A fitted model's guesses.

We ran an ML model of a dielectric-dependent hybrid+SOC on an YScO3/Y0.5La0.5ScO3 heterostructure on a (001) SrZr0.25Ti0.75O3 substrate (remark: this method failed a lab check) and found that its hole barrier from the first layer into the second is -0.01 eV.
When β-Al0.25Ga1.75O3/β-Ga2O3 on β-Al0.75Ga1.25O3(001) is calculated with an ML model of a dielectric-dependent hybrid+SOC (remark: this method failed a lab check), the hole barrier from the first layer into the second is -0.01 eV.
When a β-AlGa0.75In0.25O3/β-Ga1.75In0.25O3 heterostructure on a (−201) β-Al1.5Ga0.5O3 substrate is calculated with an ML model of a dielectric-dependent hybrid+SOC (remark: this method failed a lab check), the hole barrier from the first layer into the second is -0.20 eV.
We ran an ML model of a dielectric-dependent hybrid+SOC on a LaScO3/Sr0.5Pb0.5Sn0.75Ti0.25O3 heterostructure on a (001) PbHfO3 substrate (remark: this method failed a lab check) and found that its hole barrier from the first layer into the second is -0.57 eV.
When a β-Ga2O3/β-Ga1.5In0.5O3 heterostructure on a (010) β-Ga2O3 substrate is calculated with an ML model of a dielectric-dependent hybrid+SOC (remark: this method failed a lab check), the hole barrier from the first layer into the second is -0.05 eV.
We ran an ML model of a dielectric-dependent hybrid+SOC on SrHf0.75Sn0.25O3/Sr0.5Pb0.5SnO3 on NdScO3(001) (remark: this method failed a lab check) and found that its hole barrier from the first layer into the second is -1.04 eV.
When a β-Ga1.25Al0.75O3/β-Ga0.75Al1.25O3 heterostructure on a (001) β-Ga2O3 substrate is calculated with an ML model of a dielectric-dependent hybrid+SOC (remark: this method failed a lab check), the hole barrier from the first layer into the second is 0.14 eV.
When Ba0.5Pb0.5HfO3/Sr0.5Pb0.5ZrO3 on Sr0.5Pb0.5Hf0.75Sn0.25O3(001) is calculated with an ML model of a dielectric-dependent hybrid+SOC (remark: this method failed a lab check), the hole barrier from the first layer into the second is -0.40 eV.
We ran an ML model of a dielectric-dependent hybrid+SOC on Ba0.5Pb0.5Hf0.25Ti0.75O3/SrZr0.75Ti0.25O3 on LaScO3(001) (remark: this method failed a lab check) and found that its hole barrier from the first layer into the second is 0.93 eV.
We ran an ML model of a dielectric-dependent hybrid+SOC on a LaSc0.75Al0.25O3/SrSn0.25Zr0.75O3 heterostructure on a (001) KTa0.25Nb0.75O3 substrate (remark: this method failed a lab check) and found that its hole barrier from the first layer into the second is 0.63 eV.
When a Pb0.5Ba0.5TiO3/CaGe0.5Zr0.5O3 heterostructure on a (001) LaAlO3 substrate is calculated with an ML model of a dielectric-dependent hybrid+SOC (remark: this method failed a lab check), the hole barrier from the first layer into the second is 1.79 eV.
We ran an ML model of a dielectric-dependent hybrid+SOC on La0.5Bi0.5Sc0.75In0.25O3/PbHf0.25Ge0.75O3 on PbZrO3(001) (remark: this method failed a lab check) and found that its hole barrier from the first layer into the second is -0.14 eV.